Machine-learning estimates, not calculations

* tetragonal copper zinc germanium sulfide (001)/monoclinic lanthanum disilicate (011) interface: ML-predicted r2SCAN+rVV10 work of separation 0.89 J/m²
* cubic LiZn(111)/cubic scandium trialuminide (111) interface: ML-predicted r2SCAN+rVV10 work of separation 1.51 J/m²
* Cmcm Pd3S(110) on Pnnm CuSe2(010): ML-predicted r2SCAN+rVV10 work of separation 1.57 J/m²
* F-43m ZnTe(110) on P2/c InTaO4(110): ML-predicted r2SCAN+rVV10 work of separation 0.54 J/m²